Estimates for ideal, clean interfaces

1. hexagonal YCu5(10-10) grown on hexagonal NbSi2(0001): ML-predicted r²SCAN+rVV10 work of interfacial separation 3.31 J/m²
2. SnSe(100) [Pnma] grown on calcium ferrite-type SrIn2O4(100): ML-predicted r²SCAN+rVV10 work of interfacial separation 1.16 J/m²
3. MgCu2-type ScNi2(111) grown on trigonal Tm2O2S(0001): ML-predicted r²SCAN+rVV10 (remark: this method failed a lab check: work of separation) work of interfacial separation 2.32 J/m²
4. orthorhombic InI(010) grown on trigonal GeO2(10-11): ML-predicted r²SCAN+rVV10 work of interfacial separation 0.82 J/m²
5. P-3m1 Ti2O(01-11) on P63/mmc Os(0001): ML-predicted r²SCAN+rVV10 work of interfacial separation 4.83 J/m²
6. hexagonal NiAs(10-11) grown on tetragonal Pd4Se(100): ML-predicted r²SCAN+rVV10 work of interfacial separation 3.09 J/m²
7. cubic LaSb(100) grown on tetragonal Nb5Si3(100): ML-predicted r²SCAN+rVV10 work of interfacial separation 2.12 J/m²
8. I4mm Pb2ZrTiO6(110) [perovskite (100)] on Fm-3m LiF(100): ML-predicted r²SCAN+rVV10 work of interfacial separation 1.19 J/m²
9. tetragonal Hf3Si2(110) grown on tetragonal HfH2(112): ML-predicted r²SCAN+rVV10 work of interfacial separation 2.95 J/m²
10. cubic ZnTe(110) grown on tetragonal CdZnTe2(001) [zincblende (100)]: ML-predicted r²SCAN+rVV10 work of interfacial separation 0.24 J/m²
11. pyrochlore Bi2Ru2O7(111) grown on full-Heusler Co2FeAl(111): ML-predicted r²SCAN+rVV10 work of interfacial separation 2.58 J/m²
12. tetragonal CoPt(101) grown on rutile-type RuO2(110): ML-predicted r²SCAN+rVV10 work of interfacial separation 1.65 J/m²